a-(SiO2)0.913(Al2O3)0.087 | an ML model of a learned potential | density 2.24 g/cm³
B4BaBi2O10 [P2_1/c, #14], K_Ba center | ML-r2SCAN with HSE06 band edges (remark: further charges may be stable) | transition level above valence band (0/-1) 0.91 eV
FeNbPt3 [C2/c, #15] | ML-DFT (r2SCAN) | plasma frequency 3.27 eV
amorphous Ga47Sn36Si17 oxide | ML-DFT (r2SCAN) (remark: a learned potential made the glass) | static dielectric constant 11.2
CaRuSe5Si(100) surface [P2_1, #4] | ML-DFT (r2SCAN) | surface energy 0.30 J/m2
Ca6Mg2Rh [Fm-3m, #225] | ML-hybrid DFT (HSE06) | estimated band gap 0.00 eV
PbBi2Te4 bilayer | ML-r2SCAN+rVV10 (remark: this method failed a lab check) | work of separation 0.307 J/m²
a-Sc16Al8Si58H18 (at.%, 1.983 g/cc) | ML-r2SCAN+rVV10 (remark: a learned potential made the glass) | Young's modulus 81 GPa
CrK2O4 [C2/m, #12] | ML-GW (G₀W₀@r2SCAN) | estimated band gap 6.01 eV
Al2FeS4 [Fd-3m, #227] | ML-r2SCAN+rVV10 | mean lattice thermal conductivity with one isotope of each element at 300 K by the Boltzmann equation in r2SCAN 9.5 W/(m K)
In2Co5O10 [P-1], (001) surface | ML-DFT (r2SCAN) | ionization energy 4.61 eV
amorphous Si59Mg31Zr10 oxide | ML-r2SCAN+rVV10 (remark: a learned potential made the glass) | formation energy -3.04 eV/atom
1L WSi2N4/HfN (100) | ML-r2SCAN+rVV10 | unrelaxed work of separation 0.70 J/m²
B3C2Mn14NiSc [P3m1, #156] | ML-DFT-PBEsol | shear modulus 117 GPa
B12He [R-3m, #166], C_B center | ML-hybrid DFT (HSE06) (remark: further charges may be stable) | transition level above valence band (+1/0) 1.95 eV
InRu2Ta [Fm-3m, #225] | ML-r2SCAN+rVV10 | estimated band gap 0.00 eV
BiGaIn4 [Immm, #71] | ML-r2SCAN, quasi-harmonic to first order | mean linear thermal expansion at 300 K by r2SCAN 23.6 10⁻⁶/K
BiCs2O2(312) surface [Cmce, #64] | ML-DFT (r2SCAN) | ionization energy 2.15 eV
a-Ge9Si13As14Se64 (at.%) | an ML model of a learned potential | density 3.66 g/cm³
FeLaNa2O12Si4 [C2, #5] | ML-HSE06, on the structure from r2SCAN+U | electronic permittivity 2.94
AlxGa1−xN (x = 0.1875)/In0.125Al0.125Ga0.75N heterojunction, (10−10) orientation, at the in-plane lattice constant of GaN | ML-HSE06 + SOC (remark: this method failed a lab check) | hole barrier from the first layer into the second -0.17 eV
PtSe4Sn [P-42c, #112] | ML-r2SCAN+rVV10 | mean electron mass 0.49 m_e
ordered GeTe0.5S0.5 [P-6, #174] | ML-hybrid DFT (HSE06) | energy of formation -0.08 eV/atom
Sr2Cu2GaF12 [P-1] | ML-DFT (r2SCAN) | hole mass 15.9 m_e
Ga12Np4Pr2Ti3 [P4/mmm, #123] | ML-r2SCAN+D4 | energy of formation -0.52 eV/atom
B2Nb2Re(201) surface [P4/mbm, #127] | an ML model of the study of adsorption in HSE06 (starting from r2SCAN's structures) | adsorption energy of C by HSE06 1.28 eV
Si1−xSnx (x = 0.0625)/Si1−xGex (x = 0.90625) heterojunction, (110) orientation, at the in-plane lattice constant of GaAs | ML-HSE06 + SOC (remark: this method failed a lab check) | electron barrier from the first layer into the second 0.37 eV
Ba2Y2In4Te4Se7 [P-1], Ba on Y's site, in the growth that favours it most | ML-r2SCAN+rVV10 with HSE06 band edges (remark: further charges may be stable) | formation energy with Fermi level in mid gap 0.92 eV
Er2O2(SeO4) [P4/mmm] | ML-r2SCAN, quasi-harmonic to first order | mean linear thermal expansion at 300 K by r2SCAN 9.5 10⁻⁶/K
Al(Be) alloy at 450 K | ML-DFT (r2SCAN) | free energy of segregation to grain boundaries -0.38 eV
Cu3Mo3Nb8Pd2(301) surface [I4/mmm, #139] | ML-DFT-PBEsol | surface energy 2.40 J/m2
Ir2Si on H-terminated diamond(111) | ML-r2SCAN with HSE06 band edges (remark: this method failed a lab check) | electron barrier 4.78 eV